Learned estimates of DFT results for materials that may not exist (not first-principles results).

ML-r²SCAN run on YRh2 on c-BN(001) finished: areal energy density of the interface = 3.3 J/m^2
an ML model of the study of a defect (r2SCAN, against HSE06's band edges) run on ScZnInS4 (scandium zinc indium sulfide) (space group No. 74), Zr_Sc (remark: further charges may be stable) finished: defect formation energy at mid-gap under the most favorable growth conditions = -0.6 eV
ML-r2SCAN+rVV10 run on P4/mbm YB4(100) on P63mc ZnO(11-20), fit 2 (remark: this method failed a lab check) finished: work of separation W_sep = 2.2 J/m^2
ML-r2SCAN+rVV10 run on Ca2Ag2SbP (space group No. 187) (remark: without LO-TO splitting) finished: highest Γ-point phonon frequency = 243 cm⁻¹